Values estimated by a neural network for real and hypothetical materials (not first-principles results).

MnO8W3 in P-6m2 by ML-r2SCAN meta-GGA → bulk modulus B_0 188 GPa
non-crystalline 45.1Al2O3–31.9Ta2O5–23SiO2 (mol%) by ML-r2SCAN meta-GGA (remark: a learned potential made the glass) → ε_s 10.2
non-crystalline Zn4In3S93 by ML-r²SCAN+rVV10 (remark: a learned potential made the glass) → formation energy E_f -0.01 eV atom⁻¹
ordered Ga0.5Al0.5Sb in I-42d, aluminum self-interstitial (Al(i)) by ML-r²SCAN+rVV10 with HSE06 band edges (remark: further charges may be stable) → (+/0) CTL above the VBM 1.41 eV